Rough figures, taken from calculations and perturbed at random.

Going by approximate DFT-r2SCAN, the migration barrier height along [0 0 1] for gallium diffusing interstitially in α-quartz SiO2 (P3221, triply positive) should be 0.5 eV.
Here the complex binding energy (neutral pair from neutral constituents, isolated defects minus complex) for N on S's site next to Ta on Mo's site in 2H-MoS2 (P63/mmc) is given by approximate DFT-HSE06 as about 0.6 eV.
For SiO2(10-10) [P3221] covered by IrGe(011) [Pnma] (remark: this method failed a lab check: work of separation), the separation work expected from approximate r2SCAN+rVV10 is 2.3 J/m².
The approximate r2SCAN+rVV10 with HSE06 band edges Ec(MoSi2N4) - Ec(HfNI) for 1L-MoSi2N4/1L-HfNI is about -0.41 eV.
The entry for a Ru (20-21) grain boundary with interstitial P at site 1 and substitutional O at the loose site records the approximate DFT-r2SCAN ΔE_seg per defect as -1.46 eV.
The value we adopt for the approximate r2SCAN with HSE06 band edges p-type Schottky barrier height of TiAl on GaSb(110) (remark: this method failed a lab check: a barrier's change between two contacts on one III–V crystal; this method failed a lab check: a barrier's change between two nitrides or other such compounds on Si or Ge) is about 0.5 eV.
The approximate DFT-HSE06 data give the Em (3D) for diffusion of the S_O-V_O complex in anatase TiO2 (I41/amd, doubly positive) as 1.7 eV.
According to approximate dielectric-dependent hybrid + spin-orbit coupling, the Ec(β-Al0.75In0.5Ga0.75O3) - Ec(β-Al0.5In0.25Ga1.25O3) for β-Al0.5In0.25Ga1.25O3/β-Al0.75In0.5Ga0.75O3, (−201) orientation, at the in-plane lattice constant of β-Al0.75In0.5Ga0.75O3 equals about -0.1 eV.
For reference, the approximate r2SCAN+rVV10 with HSE06 band edges Ec(WSSe) - Ec(MoSe2) for 1L-WSSe/1L-MoSe2 is about 0.35 eV.
If approximate DFT-HSE06 is used for C_Al-N_O in α-Al2O3 (R-3c), the resulting metastable (2+/3+) level relative to the valence band maximum is about 1.51 eV.
